Surrogate-model predictions

Formula; Space group; System; Functional; Migration barrier [eV]
corundum Al2O3; R-3c; diffusion of the Te_O-V_O complex, net charge 0; ML-predicted HSE06; 5.11
Ga2O3; C2/m; Ni migration by the vacancy mechanism, β-phase, on Ga's site, paired with a vacancy of Ga, charge -4; ML-r2SCAN; 1.94
bcc W; Im-3m; diffusion of the N_W-V_W complex; ML-estimated r2SCAN; 1.81
tetragonal ZrO2; P4_2/nmc; interstitial Sb (Sb_i) diffusion, net charge +5; ML-estimated HSE06; 2.86
bulk 2H-WS2; P6_3/mmc; interstitial Pd (Pd_i) diffusion, net charge 0; surrogate r2SCAN; 0.95
zinc blende ZnS; F-43m; interstitial Ti (Ti_i) diffusion, doubly positive; ML-predicted HSE06; 1.3
GeO2; P3121; N migration by the interstitial mechanism, α-quartz, charge +1; estimated r2SCAN; 1.38
zinc blende ZnTe; F-43m; interstitial B (B_i) diffusion, net charge 0; surrogate HSE06; 0.86
ZrN; Fm-3m; Ba migration by the vacancy mechanism, rock-salt, on Zr's site, paired with a vacancy of Zr; ML-estimated r2SCAN; 3.66
LiTaO3; R3c; Ge migration by the interstitial mechanism, rhombohedral, charge 0; ML-HSE06; 0.7
polar orthorhombic HfO2; Pca2_1; interstitial Co (Co_i) diffusion, singly positive; ML-predicted r2SCAN; 1.97
wurtzite BeO; P6_3mc; interstitial W (W_i) diffusion, triply positive; estimated r2SCAN; 2.53
GaAs; F-43m; I migration by the interstitial mechanism, zinc-blende, charge +1; ML-predicted HSE06; 1.18
rhombohedral YOF; R-3m; diffusion of the Hf_Y-V_Y complex, doubly negative; ML-predicted r2SCAN; 3.32
SiC; P63mc; Zr migration by the vacancy mechanism, 4H, on C's site, paired with a vacancy of C, charge 0; ML-predicted HSE06; 4.85
diamond-cubic C; Fd-3m; diffusion of the Ru_C-V_C complex, doubly positive; ML-predicted HSE06; 7.8
zinc blende GaP; F-43m; interstitial Zr (Zr_i) diffusion, singly positive; ML-estimated HSE06; 1.98
bulk 2H-MoS2; P6_3/mmc; interstitial W (W_i) diffusion, doubly positive; estimated r2SCAN; 1.3
SiGe; F-43m; Ni migration by the interstitial mechanism, ordered zinc-blende, charge 0; surrogate r2SCAN; 0.42
BN; P63/mmc; Pt migration by the interstitial mechanism, hexagonal, charge +1; surrogate r2SCAN; 0.32
WSe2; P63/mmc; Br migration by the interstitial mechanism, bulk 2H, charge +3; ML-predicted HSE06; 1.26
diamond-cubic Ge; Fd-3m; interstitial Co (Co_i) diffusion, doubly positive; ML-estimated r2SCAN; 0.36
AlN; P63mc; As migration by the interstitial mechanism, wurtzite, charge +1; ML-predicted r2SCAN; 1.13
bixbyite Y2O3; Ia-3; diffusion of the Te_O-V_O complex, net charge 0; ML-predicted HSE06; 3.02